Estimates for ideal, clean interfaces

Formula & Method & Remark & Work of separation [J/m²] \\
\hline
TaAs$_{2}$(20-1) [C2/m]/Ag$_{2}$BaSnS$_{4}$(001) [I222] & surrogate r2SCAN+rVV10 & this method failed a lab check: work of separation & 0.82 \\
MgAu(110) [Pm-3m]/MgAl$_{2}$Se$_{4}$(0001) [R-3m] & surrogate r2SCAN+rVV10 & this method failed a lab check: work of separation & 0.36 \\
TbHg(110) [Pm-3m]/Ru$_{2}$B$_{3}$(10-10) [P6$_{3}$/mmc] & surrogate r2SCAN+rVV10 & - & 3.26 \\
ZrB$_{2}$(10-11) [P6/mmm]/BaSrTi$_{2}$O$_{6}$(100) [I4mm] [perovskite (110)] & surrogate r2SCAN+rVV10 & this method failed a lab check: work of separation & 1.83 \\